Rough figures, taken from calculations and perturbed at random

{"compound": "4H-SiC", "space_group": "P63mc", "system": "Be at a site normally held by Si paired with Sc on the Si sublattice at nearest-neighbour distance", "method": "approximate HSE06", "remark": "Be_Si–Sc_Si can rearrange into a lower defect", "-1/-2 level, VBM-referenced [eV]": 0.91}
{"compound": "hafnon, HfSiO4", "system": "one H atom in an interstitial position as a nearest neighbour of a vacant Hf site", "method": "approximate HSE06", "remark": "the host may rearrange around v_Hf–H_i(+2); the host may rearrange around v_Hf–H_i(+1)", "transition level above valence band (+2/+1) [eV]": 1.18}
{"compound": "wurtzite GaN", "space_group": "P63mc", "system": "single Mn atom replacing Ga in the first coordination shell of the In_Ga substitutional defect", "method": "approximate HSE06", "transition level above valence band (+1/0) [eV]": 0.73}
{"compound": "monoclinic Ga2O3", "system": "Al_Ga substitutional defect paired with Li occupying one Ga site at nearest-neighbour distance", "method": "approximate HSE06", "energy of the -1/-2 transition above the valence band top [eV]": 2.31}